1. Zr₂₈Mn₂CoNi₇Pt₂₁ (#6): ML-r2SCAN elastic stiffness C12 131 GPa
2. ZnBiRhO4 (Imma): ML-r2SCAN max. phonon frequency 599 cm-1
3. Ca₅ErTe₆ (#12): ML-r2SCAN+rVV10 volume per atom 31 Å³ per atom
4. La₈Zn₁₆NiRu₄Au₃ (#38): ML-r2SCAN cohesion energy 3.4 eV atom⁻¹
5. AgBiAsAu₃ (#65): ML-r2SCAN imaginary dielectric function ε_2 (interband only) at 1.5 eV 28
6. Cu₃Ag₂ (#139): ML-r2SCAN average imaginary part of the interband relative permittivity (800–2500 nm) 5
7. RuRh5B4 (C2/m): ML-r2SCAN reflectivity (650 nm) 58 %
8. BaCu2ZrS4 (I222): ML-r2SCAN magnon bandwidth W 18 meV
9. AuSb₂S (#189): ML-r2SCAN ratio of absorption cross-section to particle volume for a small sphere suspended in water at wavelengths of 700 to 1350 nm 3.6 μm²/μm³
10. ZnSe (001)/TiPt₃ interface: ML-r2SCAN with HSE06 band edges (remark: this method failed a lab check) barrier height Φ_Bp 1.1 eV
11. YCoBPt₄Rh₂ (#123): ML-r2SCAN minimum plasma energy ħω_p 3.3 eV
12. Te₃S₄ (#176), absolute temperature 300 K: ML-r2SCAN mode-heat-capacity-weighted average anharmonic linewidth as a percentage of frequency 3.8